# ML estimates for materials that may not exist (not calculations)

ML-r²SCAN with HSE06's shift run on amorphous Ge₀.₂₅Sb₀.₃₂Se₀.₁₅S₀.₂₈ (remark: a learned potential made the glass; this method failed a lab check) finished: predicted Tauc-plot optical bandgap = 0.71 eV
ML-r²SCAN with HSE06's shift run on amorphous InZrOxNy (In:Zr = 78:22, O:N = 5:95) (remark: a learned potential made the glass; this method failed a lab check) finished: predicted Tauc-plot optical bandgap = 1.75 eV
ML-r²SCAN with HSE06's shift run on amorphous AlHfOxNy (Al:Hf = 56:44, O:N = 86:14) (remark: a learned potential made the glass; this method failed a lab check) finished: predicted Tauc-plot optical bandgap = 4.60 eV
ML-r²SCAN with HSE06's shift run on amorphous Ca₀.₄₇Ti₀.₀₉As₀.₂₁Se₀.₂₃ (remark: a learned potential made the glass; this method failed a lab check) finished: predicted Tauc-plot optical bandgap = 2.34 eV
ML-r²SCAN with HSE06's shift run on amorphous Ta₀.₅₃Nb₀.₃₂Ba₀.₁₅O₂.₂₇₅ (remark: a learned potential made the glass; this method failed a lab check) finished: predicted Tauc-plot optical bandgap = 4.44 eV
ML-r²SCAN with HSE06's shift run on amorphous Si₀.₄₅Al₀.₄₅Y₀.₁O₁.₇₂₅ (remark: a learned potential made the glass; this method failed a lab check) finished: predicted Tauc-plot optical bandgap = 6.41 eV
ML-r²SCAN with HSE06's shift run on amorphous Hf₀.₆₆Ba₀.₁₉Si₀.₁₅O₁.₈₁ (remark: a learned potential made the glass; this method failed a lab check) finished: predicted Tauc-plot optical bandgap = 5.66 eV
ML-r²SCAN with HSE06's shift run on amorphous Si16Bi6Sb3Te75 (remark: a learned potential made the glass; this method failed a lab check) finished: predicted Tauc-plot optical bandgap = 0.84 eV